Every entry in this file is a machine-learned estimate of what the listed functional would return, not a calculated or measured result. Some random noise has been added.

The ML-estimated hybrid DFT (HSE06) prediction for the total binding energy (energy released on assembling the neutral cluster from isolated neutral defects) of the P3SiV complex in diamond-cubic germanium (Fd-3m) is 4.21 eV.
For a defect pair of an iron-for-germanium substitution and a sulfur interstitial defect in zinc-blende Si0.5Ge0.5 (chemically ordered alloy), the pair binding energy (neutral pair from neutral constituents, positive if bound) at the ML-estimated hybrid DFT (HSE06) level of theory is about 0.94 eV.
For Sb(0001) on TaSi2(10-11) (C40 type) with 4.1 manganese atoms per square nanometre trapped beneath the film (remark: this method has passed no lab check, and failed one on pairs that react), the ML-estimated r2SCAN+rVV10 relaxed separation energy per unit area is 1.53 J/m2.
For reference, the ML-estimated DFT (r2SCAN) bulk-to-interface segregation energy for interstitial molybdenum placed at the amorphous Sc2O3-on-Si3Ge(001) interface (remark: an idealized interface; a learned potential made the glass) is 0.0 eV.
For the binding energy (positive if they attract) (between neutral defects) of the lithium interstitial neighboring a substitutional bromine impurity in Ge, ML-estimated hybrid DFT (HSE06) yields 1.2 eV.
If ML-estimated DFT (r2SCAN) is used for the aluminum-on-Si substitution at the interface of Ni3Ge on Si(110) (remark: an idealized interface), the resulting interface segregation energy is about -1.08 eV.
Using ML-estimated r2SCAN+rVV10, we find that the relaxed separation work (lower of the values for leaving the impurity on the film or on the substrate) for Pt(001) in contact with WO3(010) (monoclinic tungsten trioxide type) across an interface containing boron impurities at 1.1e15 cm⁻² (remark: this method failed a lab check: a work of adhesion's change between two substrates) is 1.28 J/m2.
